Q: What does an ML model of a dielectric-dependent hybrid with spin–orbit coupling give for the Pb$_{0.5}$Sr$_{0.5}$HfO$_3$–Sr$_{0.5}$Pb$_{0.5}$Hf$_{0.5}$Ti$_{0.5}$O$_3$ heterointerface, (001) orientation, at the in-plane lattice constant of PbHf$_{0.25}$Ti$_{0.75}$O$_3$ (remark: this method failed a lab check)?
A: The electron barrier from the first layer into the second is -0.68 eV.

Q: What does ML-r²SCAN+rVV10 give for the (110) surface plane of C$_{16}$H$_8$O$_3$ (space group P$\bar{1}$, no. 2) (from the bulk band edges)?
A: The ionization energy is 5.58 eV.

Task: estimate the ML-r²SCAN result for Ba$_3$Be$_4$Si$_4$La$_4$O$_{21}$ (space group Pc, no. 7).
Answer: formation energy -3.37 eV/atom

Task: estimate the ML-r²SCAN result for the 3C-SiC(001)–Ir interface.
Answer: interface energy 1.08 J/m²

Q: What does ML-r²SCAN+rVV10 with HSE06 band edges give for Zn(10$\bar{1}$0)/monolayer InSe (remark: this method failed a lab check)?
A: The electron barrier is 0.24 eV.

Q: What does ML-r²SCAN give for MgRh2O4 (space group Fd-3m)?
A: The electronic permittivity by r2SCAN is 6.11.

Q: What does ML-r²SCAN+rVV10 give for monoclinic ThBr3I (space group C2/m, monoclinic)?
A: The hole mass is 1.65 m_e.

Q: What does ML-HSE06 give for amorphous Y65Si35 oxynitride with 8% N (remark: a learned potential made the glass)?
A: The estimated gap with tail states is 4.78 eV.

Q: What does ML-r²SCAN+rVV10 give for the (001) surface plane of PbSe$_3$ (space group P4/mmm, no. 123)?
A: The surface energy is 0.26 J/m2.

Task: estimate the ML-r²SCAN+rVV10 with HSE06 band edges result for the TiN(001)/rhombohedral trifluoride-type AlF$_3$(10$\bar{1}$0) interface.
Answer: electron barrier 1.82 eV

Q: What does ML-HSE06 give for Mn$_2$NiGeTe$_4$ (space group I$\bar{4}$2m, no. 121)?
A: The estimated band gap is 0.12 eV.

Q: What does ML-r²SCAN with HSE06 band edges give for a substitutional Cl impurity at the O site (Cl$_\text{O}$) in Ba$_2$ZrO$_4$ (space group Pbam, no. 55) (remark: further charges may be stable)?
A: The transition level above valence band (+1/0) is 4.34 eV.

Q: What does ML-r²SCAN give for Hf$_9$B$_7$N$_4$ (space group I422, no. 97)?
A: The phonon-limited resistivity at 300 K is 34.2 μΩ cm.

Q: What does ML-r²SCAN+rVV10 with HSE06 band edges give for F-43m GaN(110) on R-3m GeSb2Te4(0001)?
A: The valence offset (film less substrate) is -1.39 eV.

Task: estimate the ML-r²SCAN+U result for Ba$_3$ZnSO$_3$ (space group C2/c, no. 15).
Answer: hole mass 2.18 m_e

Task: estimate the ML-r²SCAN result for MgNbO$_2$ (space group R$\bar{3}$m, no. 166).
Answer: formation energy -2.46 eV/atom